Rough figures, taken from calculations and perturbed at random.

We report the approximate HSE metastable transition level below conduction band (+4/+3) for the complex formed by C incorporated on the O sublattice and H in an interstitial position in ordered Hf₀.₅Zr₀.₅O₂ (Pc, #7, chemically ordered alloy) as about 3.77 eV.
For the complex formed by F incorporated on the O sublattice and La incorporated on the Zr sublattice in ordered Hf₀.₅Zr₀.₅O₂ (Pc, #7, chemically ordered alloy), approximate HSE gives the metastable transition level below conduction band (0/-1) as about 0.42 eV.
The approximate HSE result for the metastable transition level below conduction band (-4/-5) of the complex formed by Mg incorporated on the Hf sublattice and W incorporated on the Hf sublattice in ordered Hf₀.₅Zr₀.₅O₂ (Pc, #7, chemically ordered alloy) (remark: some electrons of Mg_Hf–W_Hf(-5) may be the host's own; Mg_Hf–W_Hf(-5) may not be converged) is 0.4 eV.
Result for the complex formed by In incorporated on the Hf sublattice and N incorporated on the O sublattice in monoclinic HfO₂ (P2₁/c, #14), approximate HSE level, metastable transition level below conduction band (+2/+1): 3.9 eV.
The predicted metastable transition level below conduction band (0/-1) for the complex formed by Al incorporated on the Zr sublattice and N incorporated on the O sublattice in ordered Hf₀.₅Zr₀.₅O₂ (Pc, #7, chemically ordered alloy), using approximate HSE, is 3.33 eV.
We consider the complex formed by As incorporated on the Si sublattice and C incorporated on the Si sublattice in alpha-quartz SiO₂, for which the approximate HSE metastable transition level below conduction band (+1/0) is 3.0 eV.
Within the approximate HSE approximation, the metastable transition level below conduction band (-2/-3) for the complex formed by F incorporated on the O sublattice and a Zr monovacancy in zircon-type ZrSiO₄ takes the value about 4.86 eV.
The value we adopt for the approximate HSE metastable transition level below conduction band (0/-1) of the complex formed by In incorporated on the Sn sublattice and an O monovacancy in romarchite (SnO) is about 0.13 eV.
Applied to the complex formed by Sn incorporated on the In sublattice and H in an interstitial position in InP, approximate HSE gives the metastable transition level below conduction band (+2/+1) as about 0.4 eV.
With exchange and correlation described by approximate HSE, the metastable transition level below conduction band (-2/-3) for the complex formed by Ge incorporated on the Al sublattice and Ge incorporated on the Al sublattice in alpha-Al₂O₃ is -0.02 eV.
With exchange and correlation described by approximate HSE, the metastable transition level below conduction band (+5/+4) for the complex formed by C incorporated on the O sublattice and Mo incorporated on the In sublattice in bixbyite In₂O₃ (remark: a level of C_O–Mo_In may be missing) is 1.65 eV.
For the complex formed by F incorporated on the O sublattice and an O monovacancy in zircon-type ZrSiO₄, approximate HSE gives the metastable transition level below conduction band (+3/+2) as 1.9 eV.
The predicted metastable transition level below conduction band (0/-1) for the complex formed by N incorporated on the O sublattice and N incorporated on the O sublattice in zircon (ZrSiO₄), using approximate HSE, is about 2.54 eV.
The approximate HSE number for the metastable transition level below conduction band (+2/+1) of P on Si's site next to interstitial H in zinc-blende SiGe (F-43m, an ordered alloy) (remark: P_Si–H_i(+2) can rearrange into a lower defect) is about 0.6 eV.
The metastable transition level below conduction band (-2/-3) for the complex formed by La incorporated on the Hf sublattice and an O monovacancy in polar orthorhombic HfO₂ (Pca2₁, #29), according to approximate HSE, is about 0.7 eV.
Within approximate HSE, the metastable transition level below conduction band (+6/+5) for the complex formed by S incorporated on the O sublattice and an O interstitial in monoclinic HfO₂ (P2₁/c, #14) (remark: S_O–O_i(+6) has rearranged away from the named sites; S_O–O_i(+6) may not be converged) comes to 4.07 eV.
If you need the metastable transition level below conduction band (0/-1) for the complex formed by Li incorporated on the Zn sublattice and S incorporated on the O sublattice in ZnO, approximate HSE gives 2.39 eV.
The metastable transition level below conduction band (0/-1) that approximate HSE assigns to the complex formed by Sr incorporated on the Hf sublattice and Ta incorporated on the Hf sublattice in HfO₂ (Pca2₁, #29) is about 5.12 eV.
